A fitted model's guesses for materials that may not exist (not simulated directly).

Within ML-r2SCAN meta-GGA, hexagonal Al$_5$GaBa$_5$ (P$\bar{6}$m2, #187) is found to have a R(550 nm) of 49.2 %.